## SnCO3 (stannous carbonate) [R-3], (0001) face
ML-r²SCAN results
ionization potential (IP): 5.46 eV

## SrCaMnS3 (112) surface [Cmcm]
ML-r2SCAN+rVV10 results
ionization potential (IP): 4.40 eV